Output of a DFT surrogate for known or invented materials (not calculations):

compound  space group  functional  m_h* [m_e]
monoclinic rubidium cerium bromide (Rb2CeBr6)  P2_1/c  ML-r2SCAN+rVV10  6.7
trigonal sodium calcium yttrium chloride (NaCaYCl6)  P-31c  ML-r2SCAN+rVV10  3.3
cubic Fr6Li3Al3I2Cl24  Fm-3m  ML-r2SCAN+rVV10  7.1
tetragonal Tl5Se2Cl  P4/ncc  ML-r2SCAN+rVV10  0.319
Sn5H14Cl2Bi2O3Pt  P-1  ML-r2SCAN+rVV10  1.28
monoclinic titanium rhodium bismuth antimonide (Ti2Rh2BiSb)  Pm  ML-r²SCAN  0.90
monoclinic zinc indium hafnium fluoride (ZnInHfF6)  C2/c  ML-r2SCAN+U  4.3
C6H6ClN  Pnma  ML-r2SCAN+rVV10  5.1